Q: What does ML-r²SCAN give for IrNb on amorphous HfO2 (remark: a learned potential made the glass; this method failed a lab check)?
A: The eWF is 3.97 eV.